Machine-learning estimates for materials that may not exist (not first-principles results)

La2Mg4Zr3Ti4Ge4C [Cm]
functional: ML-r²SCAN
interband ε2 (1.25 eV): 23

tetragonal WCoPt₂ [P4/mmm]
functional: ML-r²SCAN
interband ε2 (1.25 eV): 50

ScFe2Co [Im-3m]
functional: ML-r²SCAN
interband ε2 (1.25 eV): 30

cubic ErCu₄Ag [F4̄3m]
functional: ML-r²SCAN
interband ε2 (1.25 eV): 11

tetragonal Ba₄Ir₂Ge [I4̄2d]
functional: ML-r²SCAN
interband ε2 (1.25 eV): 18

Mo2Zn9Al3 [P-3m1]
functional: ML-r²SCAN
interband ε2 (1.25 eV): 11

monoclinic La₂AlPd₈ [C2/c]
functional: ML-r²SCAN
interband ε2 (1.25 eV): 28

Pd6TiAs2 [P-62m]
functional: ML-r²SCAN
interband ε2 (1.25 eV): 32

trigonal Co₂ZnGa₂ [P3̄m1]
functional: ML-r²SCAN
interband ε2 (1.25 eV): 22

Y6CuZn5 [Cmmm]
functional: ML-r²SCAN
interband ε2 (1.25 eV): 16

monoclinic LaAlGe (lanthanum aluminum germanide) [Cm]
functional: ML-r²SCAN
interband ε2 (1.25 eV): 26

tetragonal Nb₂CoAu [P4/mmm]
functional: ML-r²SCAN
interband ε2 (1.25 eV): 38

Mn2Al2Cr2Fe3Co13Pt2 [P4/nmm]
functional: ML-r²SCAN
interband ε2 (1.25 eV): 36

Sc2Ag2Zn15 [R-3m]
functional: ML-r²SCAN
interband ε2 (1.25 eV): 26

BaAgIn2Si [C2/m]
functional: ML-r²SCAN
interband ε2 (1.25 eV): 23

Ba2MnNi3Rh2Au2 [P-4m2]
functional: ML-r²SCAN
interband ε2 (1.25 eV): 28

Zr2Sc15Si4Sn4Pd15 [P-1]
functional: ML-r²SCAN
interband ε2 (1.25 eV): 25

orthorhombic Sc₃Cr₂Zn₉ [Immm]
functional: ML-r²SCAN
interband ε2 (1.25 eV): 35

tetragonal LaPt₅Ga [P4/mmm]
functional: ML-r²SCAN
interband ε2 (1.25 eV): 23

orthorhombic Ho₂ReC₂ [Pnma]
functional: ML-r²SCAN
interband ε2 (1.25 eV): 15

tetragonal HfSi₃In₂ [P4/mmm]
functional: ML-r²SCAN
interband ε2 (1.25 eV): 43

cubic V₆CrMg [Pm3̄]
functional: ML-r²SCAN
interband ε2 (1.25 eV): 49

rhombohedral CuGa₃Se₆ [R3]
functional: ML-r²SCAN
interband ε2 (1.25 eV): 5.0

hexagonal Nb₂Ni₃Ge [P6₃/mmc]
functional: ML-r²SCAN
interband ε2 (1.25 eV): 39

tetragonal Nb₃W₂Au [P4/mmm]
functional: ML-r²SCAN
interband ε2 (1.25 eV): 41

tetragonal SiZrTiZn [P4mm]
functional: ML-r²SCAN
interband ε2 (1.25 eV): 26

orthorhombic Y₅Sn₃P [Pmmm]
functional: ML-r²SCAN
interband ε2 (1.25 eV): 19

Y3Cu2RhIr2Zn [I4/mmm]
functional: ML-r²SCAN
interband ε2 (1.25 eV): 31

rhombohedral Mg₄In₅Bi [R32]
functional: ML-r²SCAN
interband ε2 (1.25 eV): 54

monoclinic Sc₆NS₅ [C2/m]
functional: ML-r²SCAN
interband ε2 (1.25 eV): 15

tetragonal MnCo₂Zn [P4/mmm]
functional: ML-r²SCAN
interband ε2 (1.25 eV): 26

rhombohedral Mg₄AgZn₂ [R3̄m]
functional: ML-r²SCAN
interband ε2 (1.25 eV): 23